Estimates, from a fitted model

For each compound: ML-estimated highest phonon frequency [cm⁻¹]; ML-estimated bulk modulus K [GPa]
Dy<sub>4</sub>Se<sub>3</sub>N<sub>2</sub> is 434 73
cesium scandium fluoride (CsScF4) is 530 41
GdZn2SbO6 is 718 160
Y0.25Al0.75H1.92 is 1929 40
NaAl6Co3ClO16 is 910 150
Cs<sub>3</sub>V<sub>3</sub>B<sub>2</sub>O<sub>12</sub> (space group C2/c, monoclinic) is 1248 37
Nd0.67Sr0.33Pd3P is 323 120
strontium lanthanum osmium oxide Sr<sub>4</sub>La<sub>3</sub>Os<sub>2</sub>O<sub>13</sub> is 730 130